Q: What does ML-r²SCAN+rVV10 give for MgZn2S3 (Cc, #9)?
A: The Young's modulus is 74 GPa.

Q: What does ML-r2SCAN meta-GGA give for Pt6HgSc (P4/mmm, #123)?
A: The elastic constant (C66) is 93 GPa.

Task: estimate the ML-r2SCAN meta-GGA result for Al3Pd5 (Pbam, #55).
Answer: vibrational free energy (50 K) 33 meV/atom

Task: estimate the ML-r²SCAN+rVV10 result for Si9H17C6NF3 (R3m, #160).
Answer: hole density of states mass 7 m_e

Task: estimate the ML-r²SCAN+rVV10 shifted to the HSE06 gap result for Sr5P3H (P63/mcm, #193).
Answer: birefringence at 589 nm 0.16

Q: What does ML-r2SCAN meta-GGA give for AuIr2Zn10Zr12 (P-3m1, #164)?
A: The interband ε2 (1 eV) is 40.

Q: What does ML-r²SCAN+rVV10 give for Mg3Ra2SiSe6S (P-4, #81)?
A: The distance to the next valence band is 0.03 eV.

Task: estimate the ML-r2SCAN meta-GGA result for the (100) surface of CoGeSe (Pbca).
Answer: filled surface states above valence top 0.19 eV